Estimated by a model fitted to DFT

* monoclinic hafnia, complex formed by Sc incorporated on the Hf sublattice and As incorporated on the Hf sublattice: ML-estimated HSE binding energy E_b (isolated defects minus complex) for As_Hf¹⁺ + Sc_Hf⁰ ⇌ (As_Hf-Sc_Hf)¹⁺ 0.31 eV